Rough figures, taken from calculations and perturbed at random

approximate HSE06 run on wurtzite GaN, C on Ga's site next to O on N's site finished: binding energy (Fermi level at mid-gap) = 0.41 eV
approximate HSE06 run on polar orthorhombic HfO2, C at an O site next to Y on the Hf site finished: binding energy in the neutral charge state = 3.08 eV
approximate HSE06 run on α-quartz SiO2, single F atom replacing O immediately neighbouring a single H interstitial finished: complex binding energy with E_F at the valence band's top = -0.3 eV
approximate HSE06 run on theta-Al2O3, Mg on Al's site next to N on O's site finished: pair binding energy for a Fermi level at the conduction band's bottom = -0.92 eV
approximate HSE06 run on silicon, 1NN complex of N substituting for Si with the F interstitial finished: binding energy with pair and constituents neutral = 2.35 eV